Compound, Symmetry, Case, Method, Remark, Result
Ga2AgSbAu2S9, "P2_1/m, monoclinic", S_Ga center, ML-hybrid DFT (HSE06), further charges may be stable, (1-/0) charge transition level above the VBM 0.76 eV
LaAl0.25Y0.75O3/LaScO3 heterojunction on SrTiO3(001), -, -, an ML model of a dielectric-dependent hybrid+SOC, this method failed a lab check, E_v(LaAl0.25Y0.75O3) - E_v(LaScO3) -0.03 eV
Rh (111) (Fm-3m)/TeO2 (100) (P4_12_12) interface, -, -, ML-r2SCAN+rVV10 with HSE06 band edges, this method failed a lab check, n-type SBH 2.07 eV
amorphous Hf34Zn30Sn22Zr14 oxide, -, -, ML-r2SCAN+rVV10, a learned potential made the glass, Young's modulus E 127 GPa
K2GeAs2S6, R3m, -, ML-r2SCAN and r2SCAN+rVV10, -, static dielectric constant 10.2
ZnBeS2, P-4m2, -, ML-DFT (r2SCAN), without LO-TO splitting, maximum zone-center phonon frequency (no LO-TO splitting) 560 cm-1
TiN (100) (Fm-3m)/SbI3 (0001) (R-3) interface, -, -, ML-r2SCAN+rVV10, this method failed a lab check, work of interfacial separation 0.50 J m-2
FeRu gate electrode on HfO2, -, -, ML-DFT (r2SCAN), a learned potential made the glass, work of adhesion W_ad for rigid separation 2.05 J m-2